At the ML-r²SCAN+rVV10 level, Si-Al-Ca-O-N glass (cation ratio Si:Al:Ca = 55:37:8, N/(N+O) = 0.42) (remark: a learned potential made the glass) shows a formation energy of -2.24 eV per atom.
At the ML-r²SCAN+U level, NiFeTi2O6 (P1, triclinic) shows a B0 of 192 GPa.
At the ML-r²SCAN level, a (11-20) slab of AlGeAs (P3m1, trigonal) (from the bulk band edges) shows a valence band maximum below the vacuum level of 4.93 eV.
According to ML-r²SCAN, La6Hf9Ta5Mn16Fe24 (P-3m1, trigonal) has an estimated bandgap of 0.00 eV.
According to ML-r²SCAN, Ba2MgSiF2 (P63/mmc) has a shear modulus μ of 26.9 GPa.
At the ML-r²SCAN level, TiAl10Ni4O21 (Pmc2_1, orthorhombic) shows a ΔHf of -2.82 eV per atom.
At the ML-HSE level, Sr4In2O7 (P2_1/c, monoclinic) shows a low-frequency dielectric constant of 16.4.
At the ML-r²SCAN+rVV10 level, orthorhombic Ir3Si4(100) deposited on SiC(110) [F-43m] (remark: this method failed a lab check) shows a W_sep of 3.29 J m-2.
At the ML-r²SCAN+rVV10 level, Pmn21 WTe2(001) on P21/m ZrSe3(001) (remark: this method failed a lab check) shows a W_sep of 0.29 J m-2.
At the ML-r²SCAN+rVV10 with HSE06 band edges level, monoclinic Y2MoO6(010) with an orthorhombic YF3(010) overlayer shows a valence band offset (YF3 relative to Y2MoO6) of -3.03 eV.
At the ML-r²SCAN level, SiO2 with a Tl3Al overlayer (remark: a learned potential made the glass) shows a rigid work of separation of 0.14 J m-2.
According to ML-r²SCAN, Al-Si-Sr-O-N glass (cation ratio Al:Si:Sr = 59:33:8, N/(N+O) = 0.15) (remark: a learned potential made the glass) has an estimated electronic band gap taking tail states into account of 3.56 eV.
According to ML-r²SCAN+rVV10, In3AsS6 (C2/m, monoclinic) has an effective mass of electrons of 0.35 m0.
At the ML-r²SCAN+rVV10 level, amorphous Ge43Mg40Zn17 oxide (remark: a learned potential made the glass) shows a density of 4.22 g/cm^3.
At the ML-r²SCAN+rVV10 level, Ba2In2Ag5HgIr (Cm, monoclinic) shows a B0 of 56 GPa.
At the ML model of a dielectric-dependent hybrid + spin-orbit coupling level, the LaAlO3/NaSbO3 heterojunction, strained to SrTiO3 (001) (remark: this method failed a lab check) shows a valence band offset (LaAlO3 relative to NaSbO3) of 0.75 eV.
According to ML-r²SCAN, ZrO2 with a crystalline Au3Ti overlayer (remark: a learned potential made the glass; this method failed a lab check) has an EWF of 4.14 eV.
According to ML-r²SCAN+rVV10, C12H9Br5ZnN3Rh3 (P2_1/m, monoclinic) has a ΔHf of -0.16 eV per atom.
According to ML-r²SCAN, Mg3O2S (C2/m, monoclinic) has an isotropic average of the lattice thermal conductivity tensor at 300 K without isotopic disorder (phonon Boltzmann equation, r2SCAN meta-GGA) of 9.5 W/(m K).
At the ML-r²SCAN level, Tl4CaU3O12 (Im-3m, cubic) shows an effective hole mass of 1.34 m0.
According to ML-r²SCAN and r²SCAN+rVV10, Al2TeO2 (Cmc2_1, orthorhombic) has an ε∞ of 4.48.
At the ML-r²SCAN+rVV10 with HSE06 band edges level, tetragonal ZrO2(001) with a rhombohedral Bi2Te2Se(0001) overlayer, lattice match 3 shows a valence band offset (Bi2Te2Se relative to ZrO2) of 3.34 eV.
At the ML-r²SCAN with HSE06 band edges level, H in an interstitial position (H(i)) in calcium magnesium silicide (Pnma, orthorhombic) (at the chemical potential limit most favorable to the defect) (remark: further charges may be stable) shows a formation energy with the Fermi level at midgap of 0.84 eV.
At the ML-r²SCAN, quasi-harmonic to first order level, MnAl2P3 (P-3m1) shows an αV/3 at 300 K (r2SCAN) of 11.3 10⁻⁶/K.